These calculated values have been blurred a little, so none is exact

According to approximate r2SCAN, the interstitial Cr atom in the 0 charge state in Al2O3 (θ-phase, unpaired electrons: 4) has a kinetic barrier to long-range diffusion (along [0 1 0]) of 0.12 eV.
According to approximate r2SCAN, Ti-site Al with an adjacent Ti vacancy [-5] in rutile TiO2 (remark: The guest and the vacancy have formal charges of one sign, so they may repel, and be kept together only by the definition) has a diffusion barrier (in all three dimensions) of 1.86 eV.